Surrogate-model predictions

Crystal  Method  Work of separation [J/m²]
LaScO₃(001) [Pnma]/K₂SiF₆(110) [Fm3̄m] stack  ML-predicted r²SCAN+rVV10  0.6